Estimated by a model fitted to DFT

Calculations on the W–P complex (WGa–PZn) in IGZO (InGaZnO4) (P2/m) (an ordered alloy) with estimated HSE06 hybrid DFT yield a binding energy (energy released on pairing) for P_Zn^•• + W_Ga^•• -> (P_Zn-W_Ga)^•••• of -0.7 eV.
With ML-estimated HSE06 hybrid DFT, we obtain for the Be–W complex (Be_i–W_Ga) in beta-gallium oxide (C2/m) a binding energy (energy released on pairing) for Fermi level at the host's own trapped hole's level of -1.76 eV.
Calculations on the vacancy–Ge complex (VSc–GeSc) in cubic scandium oxide with estimated HSE06 hybrid DFT yield a binding energy (energy released on pairing) for Ge_Sc^• + V_Sc^× -> (Ge_Sc-V_Sc)^• of 0.76 eV.
Calculations on the Cu–Re complex (Cu_i–Re_La) in A-lanthanum oxide with estimated HSE06 hybrid DFT yield a binding energy (energy released on pairing) for Re_La^• + Cu_i^• -> (Re_La-Cu_i)^•• of 0.6 eV.
With ML-predicted HSE06 hybrid DFT, we obtain for the Ta–Ni complex (TaSi–NiSi) in sinoite (disilicon dinitride oxide) a binding energy (energy released on pairing) for Ni_Si^× + Ta_Si^• -> (Ni_Si-Ta_Si)^• of 0.4 eV.
With surrogate HSE06 hybrid DFT, we obtain for C on N's site next to interstitial Na in β-Si3N4 (P63/m) a binding energy (energy released on pairing) for EF at the CBM of -0.12 eV.
Calculations on the H–Co complex (H_i–Co_i) in 4H-silicon carbide with estimated HSE06 hybrid DFT yield a binding energy (energy released on pairing) for Co_i^× + H_i′ -> (Co_i-H_i)′ of 0.68 eV.
With ML-HSE06 hybrid DFT, we obtain for the O–Ba complex (O_i–Ba_Hf) in baddeleyite-type hafnium oxide a binding energy (energy released on pairing) for Ba_Hf′′ + O_i^× -> (Ba_Hf-O_i)′′ of 0.97 eV.